These notes report only estimates from a machine-learned model of what the named methods would give, not calculations or measurements. Some random noise has been added.

With the surrogate DFT-HSE06 functional, the Eb for neutral defects (positive = bound) for the Na_Ga–Cu_i pair in GaSb-I works out to 1.68 eV.
According to surrogate DFT-HSE06, the binding energy (positive if they attract) (between neutral defects) for a substitutional strontium impurity at the boron site neighboring ruthenium in an interstitial position in cubic BN (F-43m) equals 4.30 eV.
For a defect pair of a Br substitutional on C and an Al substitutional on Si in zinc-blende carborundum, the E$_{b}$ (neutral pair from neutral constituents, isolated defects minus complex) expected from surrogate DFT-HSE06 is 3.5 eV.
Q: What is the surrogate DFT-HSE06 E_bind for neutral pair from neutral constituents (positive if bound) for a vacancy of O next to Re on Zn's site in wurtzite ZnO (P63mc)? A: about 0.7 eV.
Note on the Ga-Ti pair (Ga<sub>Zn</sub>–Ti<sub>Zn</sub>) in cubic ZnTe (F-43m, #216): complex binding energy (positive = bound) for neutral pair from neutral constituents with surrogate DFT-HSE06 is about 0.9 eV.
Within surrogate DFT-HSE06, the binding energy Eb (positive means attraction) for neutral defects for interstitial Cu next to interstitial F in alpha-quartz GeO2 (P3121) comes to 3.8 eV.
If you need the E<sub>bind</sub> (isolated defects minus complex) for neutral defects for a carbon atom occupying a sulfur lattice site adjacent to a phosphorus atom occupying a sulfur lattice site (CS–PS) in zinc blende ZnS (F-43m), surrogate DFT-HSE06 gives 1.0 eV.
